A machine-learned model estimated all of the following values to approximate the stated functional; they are not calculations or measurements. Some random noise has been added.

Within ML-predicted r²SCAN, the relaxed film-substrate work of separation for an overlayer of Ir(111) on OsB₂(210) with 6.3 atoms/nm² of C at the buried interface (remark: not checked against measurements) comes to 2.4 J/m2.
The ML-predicted HSE number for the interstitial trapping energy (energy before capture minus energy after, neutral charge states throughout) of a single Ga4V defect in diamond cubic Si (Fd-3m) with Sc at an interstitial site attached is 1.98 eV.
Our ML-predicted r²SCAN+rVV10 estimate of the relaxed work of separation (cost per unit area of detaching the film, with the impurity on the more favourable face) for the Sn(100)/Mo₂N(101) interface with a sheet density of 2.6e14 F atoms per cm² (remark: this method has passed no lab check, and failed one on pairs that react) is about 1.6 J/m2.
For the capture energy (drop in energy on adding one neutral interstitial to the neutral cluster) for the Cr interstitial trapped by the vacancy-centred PV cluster in diamond-cubic Ge (Fd-3m), the ML-predicted HSE value is about 3.6 eV.
With exchange and correlation described by ML-predicted HSE, the pair binding energy for neutral defects (energy cost of separating the pair) for the Pt-Ta pair (Pt(i)–Ta(i)) in zinc blende BAs is 1.3 eV.
